Estimates, from a fitted model

Columns: ML-estimated compression modulus [gigapascals]; ML-estimated Debye temperature Θ_D [K]; ML-estimated highest zone-centre phonon frequency [wavenumbers]; ML-estimated shear modulus [GPa]
HfNbAlV: 136 280 344 54
Mn₂La: 55 215 235 24.3
FeZr₂Cl₆: 22.1 216 361 13.2
InNaGe₂Se₆: 25.9 185 320 12.7
CrSe₃: 39.7 228 296 24.4
Ba(FeBi3)4: 56 158 169 23.7
ordered Sr₃Li₁.₅Na₂.₅NbN₅: 67 383 773 39.1
Mg₂YbS₂: 60 342 320 36.4
V₀.₉₅Ta₀.₀₅S₄: 17.1 219 564 10.4
NdMoO4 (space group I41/amd): 123 400 810 50
ClO₄Ru: 22.2 240 984 15.7
HoB₂IrPd₂ (space group I4/mmm): 203 330 675 75
SrHo₂CuS₀.₁₅O₄.₈₅: 137 387 749 62
Mg₀.₈₇₃Zn₀.₀₉₇Sb₂: 38.7 215 254 17.0
InNi₂V: 157 259 218 44.8
YOs (space group Pm3̄m): 140 260 187 54
ZrCl₀.₉₇Br₀.₀₃O₀.₄₃ (space group R3̄m): 55 286 550 31.6
VHO₃: 33.6 389 2345 22.9
LiCl₃: 12.2 218 470 6.8
CoK₂S: 22.5 205 354 9.2
Nd₁.₈Dy₀.₂Sn₂O₇ (space group Fd3̄m): 192 495 724 90
PbCsF₄: 28.8 173 460 12.3
Al0.3Ga0.7PO4: 38.8 431 1206 29.5
Dy0.96Ce0.04: 40.9 175 135 23.4
HoYO₃: 153 449 624 75
TaO₄: 54 292 1135 37.9
ZnY2O4: 136 463 648 60
GaBa₃Sb₃: 30.6 182 184 18.3
SBr₄: 8.6 116 414 4.77
AlRb₃O₃: 43.6 252 698 16.1
Sn₂Pr (space group Cc): 57 220 167 31.3
RhYbP₄: 139 401 465 64